Yb2Ni2Nd (Cmmm), (010) surface
functional: an ML model of the study of adsorption in HSE06 (starting from r²SCAN+rVV10's structures)
adsorption energy of H by HSE06: -0.79 eV

Sc2Ni2Ir (Immm), (001) surface
functional: ML-RPBE
adsorption energy of H by RPBE: -0.44 eV

Pd2As (Cmc21), (131) surface
functional: an ML model of the study of adsorption in HSE06 (starting from r²SCAN's structures)
adsorption energy of C by HSE06: 3.36 eV

BiCu2SbSe4 (Pmn21), (010) surface
functional: an ML model of the study of adsorption in HSE06+D4 (starting from r²SCAN+rVV10's structures)
adsorption energy of O by HSE06+D4: 1.97 eV

Cr3Mg2ScTe8 (100) surface (P4332, cubic)
functional: ML-r2SCAN meta-GGA
adsorption energy of CO by r2SCAN: -0.87 eV

Mg3Pt12Zn (P4/mmm), (111) surface
functional: an ML model of the study of adsorption in HSE06 (starting from r²SCAN's structures)
adsorption energy of OH by HSE06: 0.13 eV

AlPt2O6 (Pbcn), (310) surface
functional: ML-RPBE
adsorption energy of O by RPBE: 2.39 eV

Fe3Ir12Rh (110) surface (P4/mmm, tetragonal)
functional: an ML model of the study of adsorption in HSE06 (starting from r²SCAN's structures)
adsorption energy of COOH by HSE06: -1.42 eV

Al4As2LiNi (12-32) surface (R-3m, rhombohedral)
functional: ML-RPBE
adsorption energy of CO by RPBE: -0.81 eV

Au6InSn (001) surface (I4/mmm, tetragonal)
functional: an ML model of the study of adsorption in HSE06 (starting from r²SCAN's structures)
adsorption energy of CO by HSE06: -0.09 eV

CaO4Pt3 (10-12) surface (P6222, hexagonal)
functional: an ML model of the study of adsorption in HSE06 (starting from r²SCAN+rVV10's structures)
adsorption energy of CO by HSE06: -2.29 eV

Nb4Te8Ti (0001) surface (P63/mmc, hexagonal)
functional: ML-r2SCAN meta-GGA
adsorption energy of F by r2SCAN: -2.42 eV